Surrogate-model predictions

Fm-3m Pd(100) on R-3m MoB2(10-14) by surrogate r2SCAN+rVV10 => interface separation energy 4.02 J m-2